Machine-learning estimates, not calculations

- cuprite Cu2O, P diffusing interstitially, singly negative: surrogate DFT-HSE06 migration barrier 0.93 eV
- ZnTe, diffusion of the Ti_Zn-v_Zn complex, net charge 0: estimated DFT-r2SCAN migration barrier 1.52 eV